Rough figures, taken from calculations and perturbed at random.

Turning to B for Si in plane 5 (site 1, with 4 Si as neighbours) at a contact of amorphous Ti0.50Si0.50 on Si, sample 23, the approximate r²SCAN (Ansatz, on VASP's structure) Φ$_{Bn}$ shift amounts to about 0.92 eV.
For a-Ti$_{0.50}$Si$_{0.50}$/Si (contact sample 9, dopant: B_Si, plane 4, site 4, NN: 4 Si), approximate r²SCAN (VASP, relaxed) gives the Φ$_{Bn}$ shift as about 0.47 eV.
With exchange and correlation described by approximate HSE06 + SOC, the Φ$_{Bn}$ shift for substitutional S on Si site 1 (1 Ge and 3 Si neighbours) in plane 1 of the a-Ti$_{0.50}$(Si,Ge)0.50/Si$_{0.5}$Ge$_{0.5}$ contact (wide sample 6) is about -0.32 eV.
Using approximate r²SCAN (VASP, relaxed, spin orbit: False), we find that the Φ$_{Bn}$ shift for In substituting for Si in atomic plane 3 of the interface between amorphous Ni$_{0.50}$(Si,Ge)0.50 and Si$_{0.5}$Ge$_{0.5}$ (site 2, coordinated by 3 Ge and 1 Si, sample 4) is 0.12 eV.
The Φ$_{Bn}$ shift that approximate r²SCAN (VASP, relaxed) assigns to substitutional P at Si site 4 of atomic layer 1, coordinated to 2 Ti and 3 Ge atoms, at an amorphous Ti$_{0.62}$(Si,Ge)0.38 contact to Si$_{0.5}$Ge$_{0.5}$ (sample 1) is about -0.08 eV.
Here the Φ$_{Bn}$ shift for antimony incorporated in the film on the silicon site surrounded by 7 titanium and 1 silicon atoms (site 10) in sample 23 of silicon contacted with amorphous Ti$_{0.50}$Si$_{0.50}$ is given by approximate r²SCAN (VASP, relaxed, spin orbit: False) as -0.13 eV.
The approximate HSE06 + SOC value of the Φ$_{Bn}$ shift for a-Ti$_{0.50}$Si$_{0.50}$/Si (contact sample 11, dopant: As_Si, plane 5, site 1, NN: 4 Si) is about -0.64 eV.
We consider Al for Ge in the film (site 6, with 3 Ti, 1 Ge and 2 Si as neighbours) at a contact of amorphous Ti0.33(Si,Ge)0.67 on Si0.5Ge0.5, sample 3, for which the approximate r²SCAN (Ansatz, unrelaxed, k points: 4) Φ$_{Bn}$ shift is -0.01 eV.
For a system consisting of Al for Si in the film (site 20, with 6 Ti and 4 Si as neighbours) at a contact of amorphous Ti0.50Si0.50 on Si, wide sample 3, the approximate HSE06 + SOC Φ$_{Bn}$ shift is 0.02 eV.
For reference, the approximate r²SCAN (Ansatz, on VASP's structure) Φ$_{Bn}$ shift for As for Si in the film (site 13, with 6 Ti and 2 Si as neighbours) at a contact of amorphous Ti0.50Si0.50 on Si, sample 6 is about 0.0 eV.
As for P_Ge at film site 6 of the a-Ti$_{0.50}$(Si,Ge)0.50/Si$_{0.5}$Ge$_{0.5}$ contact (wide sample 4, neighbors: 5 Ti, 1 Ge, 1 Si), the Φ$_{Bn}$ shift with approximate HSE06 (VASP, unrelaxed) comes out at 0.08 eV.
Based on approximate HSE06 + SOC, the Φ$_{Bn}$ shift for the selenium dopant at void site 2, surrounded by 3 Ti and 7 Si atoms, in an amorphous Ti$_{0.50}$Si$_{0.50}$ contact layer on silicon (wide sample 2) is estimated at -0.02 eV.
